{"formula": "Al₀.₆₂₅In₀.₃₇₅P/ZnTe₀.₃₇₅S₀.₆₂₅ interface on a (001) In₀.₅₆₂₅Al₀.₄₃₇₅P substrate", "xc": "ML-HSE06+SOC", "remark": "this method failed a lab check", "conduction band lineup (ZnS₀.₆₂₅Te₀.₃₇₅ measured from In₀.₃₇₅Al₀.₆₂₅P) [eV]": 0.17}
{"formula": "Ge₀.₀₃₁₂₅Si₀.₉₆₈₇₅/Ge₀.₄₀₆₂₅Si₀.₅₉₃₇₅ interface on a (001) Ge substrate", "xc": "ML-HSE06+SOC", "remark": "this method failed a lab check", "conduction band lineup (Si₀.₅₉₃₇₅Ge₀.₄₀₆₂₅ measured from Si₀.₉₆₈₇₅Ge₀.₀₃₁₂₅) [eV]": 0.32}
{"formula": "Ga₀.₃₇₅Al₀.₆₂₅Sb/Al₀.₃₁₂₅In₀.₆₈₇₅As interface on a (001) AlP₀.₀₆₂₅Sb₀.₉₃₇₅ substrate", "xc": "ML-HSE06+SOC", "remark": "this method failed a lab check", "conduction band lineup (In₀.₆₈₇₅Al₀.₃₁₂₅As measured from Al₀.₆₂₅Ga₀.₃₇₅Sb) [eV]": -1.01}
{"formula": "In0.125Al0.5Ga0.375P/In0.625Al0.125Ga0.25As0.25P0.75 on GaAs(001)", "xc": "ML-HSE06+SOC", "remark": "this method failed a lab check", "conduction band lineup (In₀.₆₂₅Al₀.₁₂₅Ga₀.₂₅As₀.₂₅P₀.₇₅ measured from In₀.₁₂₅Al₀.₅Ga₀.₃₇₅P) [eV]": 0.02}